# Neural-network predictions for real and hypothetical materials (not simulated directly)

## C17H14BrNO4 in P-1
ML-r²SCAN+rVV10 results
modulus of rigidity: 5.5 GPa

## C9H3FMn2O6 in C2/c
ML-r²SCAN+rVV10 results
modulus of rigidity: 13.0 GPa